Machine-learning estimates, not calculations

Q: What does ML-estimated r2SCAN+rVV10 give for a NiGe (101)/CsCl (110) stack (remark: this method failed a lab check: work of separation)?
A: The work of separation is 0.4 J/m².

Task: estimate the ML-estimated r2SCAN+rVV10 result for Pnma Co2Si(001) on P3221 SiO2(10-10) (remark: this method failed a lab check: work of separation).
Answer: work of separation 2.3 J/m²